| crystal | symmetry | method | Abbe number (νd) |
|---|---|---|---|
| NpMnLi2O6 | R3 | ML-r²SCAN shifted to the HSE06 gap | 9.2 |
| Cd2YCu2CoO7 | Ima2 | ML-r²SCAN+U shifted to the HSE06 gap | 8.0 |